Machine-learning estimates, not calculations

According to ML-HSE06, a single Te atom replacing O and a single Sn atom replacing Zr on neighbouring sites in monoclinic ZrO2 (P21/c) has a pair binding energy for a Fermi level at the conduction band's bottom of 0.58 eV. According to ML-predicted HSE06, the Ag_Si-As_Si pair in α-quartz SiO2 has an energy gain upon Ag_Si(-2) + As_Si(+1) → Ag_Si–As_Si(-1) of 2.36 eV.